Learned estimates of DFT results for possibly hypothetical materials (not simulated directly).

crystal; symmetry; theory; product of resistivity and electron mean free path along the least favourable axis [×10⁻¹⁶ Ω m²]
Ba2Mg12In7; P-3; ML-r²SCAN; 33.2
Ag6Zr; I4/mmm, no. 139; ML-r²SCAN; 18.6
AlPd5Zn; Pmmm, no. 47; ML-r²SCAN; 17.7
Co3Pd3ScSi; R3, no. 146; ML-r²SCAN; 23.0
AgLaPt2Zn; I-4m2, no. 119; ML-r²SCAN; 18.3
FeZnZr; P-62m, no. 189; ML-r²SCAN; 24.7
Ag3C4Ca9Sc; P4/mmm, no. 123; ML-r²SCAN; 71
AgMg2Rh; Amm2, no. 38; ML-r²SCAN; 17.7
In3NiZn2; Cmcm, no. 63; ML-r²SCAN; 18.6
Au5Fe2; C2/c, no. 15; ML-r²SCAN; 19.9
Nb5Ru6Ta; Immm, no. 71; ML-r²SCAN; 18.5
Er12ZnAg2Os7; Immm; ML-r²SCAN; 27.5
CdHf2Pt; P4/mmm, no. 123; ML-r²SCAN; 15.4
MoPt2Si3; Pmc21, no. 26; ML-r²SCAN; 57
InLa2Pt4Sn3; P-4m2, no. 115; ML-r²SCAN; 33.0
AgBa3; Cmcm, no. 63; ML-r²SCAN+rVV10; 48.3